Output of a DFT surrogate for known or invented materials

crystal, space group, case, theory, remark, result
Ca5Zr5Ag3Bi3Sb, P-4m2, -, ML-r2SCAN, -, modulus of elasticity in shear 33.5 GPa
La3Y4Ag, "P4/mmm, #123", -, ML-r2SCAN, -, modulus of elasticity in shear 21.8 GPa
Zr5Mn9Si3Rh3, "P63/mcm, #193", -, ML-r2SCAN, -, electrical resistivity at 300 K 137 micro-ohm cm
(1 0 0)-oriented BMoPd surface, "Pmm2, #25", -, an ML model of the study of adsorption in HSE06+D4 (starting from r2SCAN's structures), -, E_ads(H) from HSE06+D4 -0.93 eV
(1 1 1)-oriented ScFe4Al surface, "F-43m, #216", -, ML-r2SCAN, -, vacuum work function 3.80 eV
(10-10)-oriented Lu8CoIn3 surface, "P63mc, #186", -, ML-RPBE, -, surface energy 1.07 J m⁻²
Mn2Nb2Zn3Rh, "P-3m1, #164", -, ML-r2SCAN, -, plasma frequency 2.75 eV
amorphous SiO2–HfO2 dielectric stack incorporating a layer of Ge–Ga–O with cation fractions of 75% Ge and 25% Ga, -, -, ML-r2SCAN, a learned potential made the glass; this method failed a lab check; the HfO2 is largely crystalline, V_t shift -0.006 V
"amorphous Ge–As–Sb–Te (25 at.% Ge, 44 at.% As, 7 at.% Sb and 24 at.% Te)", -, -, ML-r2SCAN with HSE06's shift, a learned potential made the glass; this method failed a lab check, estimated E_Tauc 0.51 eV
HfSc8Al2Ga5Ru, R3m, -, ML-r2SCAN, -, formation energy from the elements -0.58 eV atom⁻¹
TiN(001) coating on olivine-type BeAl2O4(101), -, -, ML-r2SCAN+rVV10 with HSE06 band edges, -, Φ_Bn 3.65 eV
NiPd(ScO3)2, "R-3, #148", -, ML-r2SCAN+U, -, bulk modulus 183 GPa
"CdMgSe (93.75% Cd)/In0.0625Ga0.9375As0.4375Sb0.5625 heterojunction, (110) orientation, at the in-plane lattice constant of GaSb", -, -, ML-HSE06 + SOC, this method failed a lab check, valence band lineup (Cd0.9375Mg0.0625Se measured from In0.0625Ga0.9375As0.4375Sb0.5625) -1.38 eV
Y8Mg, Fmmm, -, ML-r2SCAN, -, modulus of elasticity in shear 21.9 GPa
amorphous YSiOx (Y:Si = 58:42), -, -, an ML model of a learned potential, -, mass density 4.13 g/cm^3
(1 0 1)-oriented Pr2TiZnB2O9 surface, "Fmm2, #42", -, ML-PBEsol, 4f levels left out, valence band maximum below the vacuum level 6.01 eV
Mo(110) coating on wurtzite-type AlN(11−20), -, -, ML-r2SCAN+rVV10 with HSE06 band edges, -, Φ_Bn 2.68 eV
Cs2PuBr2Cl4, "I4/mmm, #139", -, ML-r2SCAN+U, -, effective hole mass 3.5 m0
"amorphous In–La–Te (47 at.% In, 17 at.% La and 36 at.% Te)", -, -, ML-r2SCAN+rVV10, a learned potential made the glass, energy of formation ΔE_f -0.58 eV atom⁻¹
GeSiO4, F-43m, "interstitial O, in the growth that favours it most", ML-r2SCAN with HSE06 band edges, further charges may be stable, E_form (E_F at midgap) 3.28 eV
Mn, "I-43m, #217", dilute limit of Hf doping, ML-r2SCAN, -, enthalpy of dissolution of the solute from its elemental form -0.24 eV
CdNiO2, "Fd-3m, #227", -, ML-r2SCAN+U, -, modulus of elasticity in shear 69 GPa
Os8Ga9Ge7, P-43n, -, ML-r2SCAN, -, formation energy from the elements -0.05 eV atom⁻¹
ScZnSn, P63/mmc, -, ML-r2SCAN, -, plasma frequency 2.53 eV
P6/mmm YSi2(10-11) on P21/c TlAsS2(001), -, -, ML-r2SCAN+rVV10, this method failed a lab check, work of separation (WoS) 0.59 J m⁻²
ZnS0.625Te0.375/AlAs0.6875P0.3125 on GaAs(001), -, -, ML-HSE06 + SOC, this method failed a lab check, conduction band lineup (AlAs0.6875P0.3125 measured from ZnS0.625Te0.375) -0.16 eV
P63/mmc Ta4AlC3(0001) on P-4m2 Si3Ge(112) [diamond structure (110)], -, -, ML-r2SCAN+rVV10 with HSE06 band edges, this method failed a lab check, Φ_Bn 0.25 eV
ZnSe/Hg0.5625Zn0.4375S on ZnS(001), -, -, ML-HSE06 + SOC, this method failed a lab check, conduction band lineup (Hg0.5625Zn0.4375S measured from ZnSe) -1.18 eV
"amorphous Sc-Y-O-N (cation ratio Sc:Y = 79:21, N/(N+O) = 0.4)", -, -, ML-r2SCAN, a learned potential made the glass, per-atom formation energy -2.59 eV atom⁻¹
Sr-fresnoite (Sr2TiSi2O8), -, -, ML-r2SCAN, -, formation energy from the elements -3.30 eV atom⁻¹
monolayer SnS2 on an Al(111) electrode, -, -, ML-r2SCAN+rVV10 with HSE06 band edges, this method failed a lab check, Φ_Bn 0.88 eV
Sc5Ti3Cr2AgO20, "I4/mmm, #139", -, ML-HSE06, without LO-TO splitting, highest phonon wavenumber at q = 0 (without LO–TO splitting) 995 1/cm